The following values are all machine-learning estimates of the named functional's results, rather than calculations or measurements. Some random noise has been added.

If estimated r2SCAN+rVV10 is used for Cu3Au(111) on fluorite-type CaF2(111) with S at 11.2 atoms per nm² trapped beneath the film (remark: this method failed a lab check: a work of adhesion's change between two substrates), the resulting relaxed work of separation (impurity left on the energetically preferred surface) is 0.54 J/m².
Turning to an overlayer of Ta(110) on YTaO4(010) (M′-fergusonite structure) with Cr at 2.8 atoms per nm² at the buried interface (remark: not checked against measurements), the estimated r2SCAN work of separation (relaxed separated slabs minus the joined interface, per unit area, with the impurity on its preferred side) amounts to 0.91 J/m².
The relaxed work of separation obtained with estimated r2SCAN+rVV10 for NiAl(110) on HfN(001) (rock salt structure) with a sheet density of 5.5e14 S atoms per cm² between them (remark: this method has passed no lab check, and failed one on pairs that react) is 1.4 J/m2.
With estimated r2SCAN, the impurity-modified work of separation for Co(0001) in contact with rock salt-type TaN(110) across an interface containing O at an areal density of 9.2 nm^-2 (remark: not checked against measurements) is 1.1 J/m².
Estimated r2SCAN work of separation after relaxation for the Tl(0001)/ζ-Fe2N-type Mo2C(110) stack with S at a coverage of 1.18 ML between the layers (remark: not checked against measurements): 0.76 J/m2.
Method: estimated r2SCAN; property: relaxed film-substrate work of separation; structure: a film of Sn(100) on tugarinovite-type MoO2(-101) with 0.33 ML of C at the interface (remark: not checked against measurements); value: 0.0 J/m2.
Turning to the W(110)/MnP-type PtSi(111) junction incorporating an amount of H equivalent to 0.83 ML (remark: this method has passed no lab check, and failed one on pairs that react), the estimated r2SCAN+rVV10 film-substrate work of separation (including relaxation, with the impurity remaining on the surface where it is more stable) amounts to about 2.2 J/m2.
